Machine-learning estimates, not calculations

{"formula": "monoclinic HfO2", "sg": "P21/c", "case": "Fe on Hf's site next to Mg on Hf's site", "xc": "ML-predicted HSE06", "pair binding energy for Fe(Hf)′′ + Mg(Hf)′′ → (Fe(Hf)-Mg(Hf))′′′′ (positive if bound) [eV]": -0.73}
{"formula": "diamond cubic Si", "sg": "Fd-3m, #227", "case": "complex formed by a vacancy and an interstitial C atom (V(Si)–C(i))", "xc": "surrogate HSE06", "pair binding energy for neutral pair from neutral constituents (positive if bound) [eV]": 3.23}
{"formula": "alpha-quartz SiO2", "sg": "P3221", "case": "Ga on O's site next to Zn on Si's site", "xc": "surrogate HSE06", "pair binding energy for EF at the VBM (positive if bound) [eV]": 6.09}
{"formula": "4H-SiC", "case": "complex formed by N at the C position and an interstitial Co atom (N(C)–Co(i))", "xc": "ML-HSE06", "pair binding energy for EF at the VBM (positive if bound) [eV]": -1.14}